Estimates, from a fitted model

# ML-estimated thermal conductivity λ [W/(m K)]; ML-estimated volume per atom V₀ [Å³]; ML-estimated highest zone-center phonon frequency [cm-1]; ML-estimated rigidity modulus [GPa]; ML-estimated point of fusion [K]
SnHg₂P₂Se₈ is 0.57 26.8 450 12 775
Sc₀.₇₈Yb₁.₂₂Si₂O₇ is 4.33 12.14 1100 69 2172
CoAl₂ is 32.0 13.65 400 80 1435
ordered Zn₀.₅Cd₀.₅GeP₂ is 10.4 21.2 390 43 1138
FeSb (iron monoantimonide) is 5.6 17.70 250 57 1295
Ru₀.₂₅Os₀.₇₅Se₂ is 7.4 17.49 300 100 1779
Ca₂La₂Cd₇Sb₈ is 1.06 29.0 180 22 1213
Ba₀.₃₄Cd₀.₆₆Te is 0.73 34.2 150 15 1245
MgAs is 2.34 21.7 300 31 1315
NbNiO₅ is 4.00 12.82 900 46 1258
AgGd₀.₁Lu₀.₉F₄ [I4₁/a] is 1.27 13.76 470 26 1123
Li₃SbSe₃ is 0.92 22.1 340 13 888
Mg₀.₂₃Sr₀.₇₇F₂ is 2.72 14.52 440 34 1457
Gd₃Co₃P₄ is 10.0 16.84 360 65 1808
Ta₀.₉₉Nb₀.₀₁C₀.₉₉₄ is 59 10.97 590 220 4103
GaP₀.₃₇As₀.₆₃ is 17.5 21.7 360 50 1439
Ca₃Al₀.₀₄Ga₀.₉₆Sb₃ is 1.41 29.4 260 24 1355
Zr₀.₈Lu₀.₂O₁.₉₂₆ is 2.18 11.89 790 90 2498
Ni3AsS4 is 4.95 15.68 390 40 1156
SbSCl (antimony sulfochloride) is 1.24 25.1 340 13 638
InSbO₄ (indium antimonate) is 29.7 11.87 800 90 1873
Fe3Si2Se6 is 2.68 21.2 520 21 1177
CuCr₁.₂₃Sn₀.₇₇S₄ is 1.34 18.42 380 35 1272
KBiSeO is 0.89 24.3 480 19 1043
Ga₆Se₄S₅ is 2.21 23.1 380 24 1281
In₅La₃S₁₂ is 1.21 23.0 340 28 1413
Gd₁.₆₉Sc₂.₃₁S₆ is 1.54 21.1 360 39 1757
PrCo2As2 is 11.9 16.73 270 56 1637
Ni₁₂As₄S₁₃ is 8.8 15.59 380 40 1130
SrH4WO6 is 1.34 11.18 2600 20 833
Cs₃SnF₇ is 0.80 21.0 520 11 1009
NaLu(WO4)2 is 2.85 12.21 920 41 1523